Provenance: each value below was estimated by a machine-learned model emulating the named method, and none was calculated or measured. Some random noise has been added.

The ML-estimated HSE06 prediction for the pair binding energy (energy released on pairing) for neutral defects of In on Si's site next to N on C's site in 4H-SiC (P63mc) is 3.60 eV.
Applied to F on S's site next to interstitial Hf in zinc-blende ZnS (F-43m), ML-estimated HSE06 gives the pair binding energy (energy cost of separating the pair) for neutral pair from neutral constituents as 1.91 eV.
Turning to boron incorporated on the gallium sublattice next to sodium incorporated on the gallium sublattice (BGa–NaGa) in GaP (gallium(III) phosphide), the ML-estimated HSE06 binding energy (positive if they attract) (between neutral defects) amounts to 0.6 eV.
The ML-estimated HSE06 functional places the pair binding energy for neutral pair from neutral constituents (> 0 is attractive) for interstitial Co next to interstitial N in rutile GeO2 (P42/mnm) at 3.78 eV.
For the binding energy (positive if they attract) (between neutral defects) for Al on Zn's site next to Bi on S's site in zinc-blende ZnS (F-43m), the ML-estimated HSE06 value is 2.5 eV.
For a system consisting of the Sb-Mn pair (Sb$_\text{O}$–Mn$_\text{Si}$) in sinoite (disilicon dinitride oxide), the ML-estimated HSE06 association energy for neutral pair from neutral constituents (> 0 is attractive) is 2.2 eV.
